OSn<sub>2</sub> [#74], neutral Sn vacancy (V<sub>Sn</sub>), Sn-rich
functional: ML-DFT-r2SCAN
formation energy: 0.67 eV

BaSbSe<sub>2</sub>S [#14], neutral S vacancy (V<sub>S</sub>), S-rich
functional: ML-r2SCAN+rVV10
formation energy: 1.00 eV

Fe<sub>5</sub>B<sub>2</sub>P [#140], neutral B vacancy (V<sub>B</sub>), B-rich
functional: ML-DFT-r2SCAN
formation energy: 1.03 eV

Zn<sub>16</sub>ZrGe<sub>15</sub>N<sub>32</sub> [#1], neutral N vacancy (V<sub>N</sub>), N-rich
functional: ML-DFT-r2SCAN
formation energy: 2.29 eV

PdIn<sub>2</sub>SiSe<sub>6</sub> [#1], neutral Si vacancy (V<sub>Si</sub>), Si-rich
functional: ML-DFT-r2SCAN
formation energy: 2.94 eV

Ta<sub>5</sub>Si<sub>3</sub>Sn [#69], neutral Si vacancy (V<sub>Si</sub>), Si-rich
functional: ML-DFT-r2SCAN
formation energy: 2.31 eV

V-Zr compound VZr [#225], neutral Zr vacancy (Vac<sub>Zr</sub>), Zr-rich
functional: ML-DFT-r2SCAN
formation energy: 2.74 eV

FeZrTaO6 [P42nm], neutral O vacancy, O-rich
functional: ML-r2SCAN+U
formation energy: 4.82 eV